Compound; Space group; Theory; Result
orthorhombic RhCrNiO4; Imma; ML-r2SCAN+U and HSE06; high-frequency dielectric constant 5.5
cubic AgSbS2 (silver antimony sulfide); Fd-3m; ML-r2SCAN; r2SCAN electronic dielectric constant 16
monoclinic AlFeMgTe4; P21/m; ML-HSE06; high-frequency dielectric constant 9
Y5Mg2Zn3P5O5; P4/nmm; ML-HSE06; high-frequency dielectric constant 7.4
YZrNbO6; P3121; ML-r2SCANh; high-frequency dielectric constant 4.4
tetragonal LiZnSb (lithium zinc antimonide); P4/nmm; ML-HSE06; high-frequency dielectric constant 13
TiO(SO4); P-62m; ML-r2SCAN; r2SCAN electronic dielectric constant 3.9
tetragonal AgGaTe2 (silver gallium telluride); I-42d; ML-r2SCANh; high-frequency dielectric constant 9
cubic GeN2; Pa-3; ML-r2SCAN; r2SCAN electronic dielectric constant 7.0
monoclinic MoTc2CaO6; Cm; ML-HSE06; high-frequency dielectric constant 7.7
CsRb2BS3; Pnma; ML-HSE06; high-frequency dielectric constant 3.1
ScGaTe2Se; P21/m; ML-r2SCAN; r2SCAN electronic dielectric constant 9
monoclinic InHf2LiCs6Cl18; C2/c; ML-r2SCAN; r2SCAN electronic dielectric constant 2.8
Cu(PF6)2; P-1; ML-HSE06; high-frequency dielectric constant 2.0
monoclinic In2Ba3Te6; C2/c; ML-HSE06; high-frequency dielectric constant 6.6
orthorhombic GaLaCaO4; Pnma; ML-HSE06; high-frequency dielectric constant 3.3